These notes report only estimates from a machine-learned model of what the named methods would give, not calculations or measurements. Some random noise has been added.

With the ML-predicted r2SCAN functional, the dopant segregation energy for NiGa (CsCl type) on SiGe(001) with an extra Zr atom between lattice sites at the interface (remark: an idealized interface) works out to -2.2 eV.
For a system consisting of Cl at an interstitial site and Ta occupying one B site on neighbouring sites in cubic BN, the ML-predicted HSE06 binding energy (separated minus paired, all defects neutral) is 3.7 eV.
In the case of substitutional N at the Ge(111) face beneath a layer of Er5Si3 (remark: an idealized interface), the best-site segregation energy (interface minus semiconductor interior) from ML-predicted r2SCAN is about -4.0 eV.
Here the defect-pair binding energy for substitutional P on the In site next to the O_i defect in In2O3 (remark: all defects neutral) is given by ML-predicted HSE06 as about 1.08 eV.
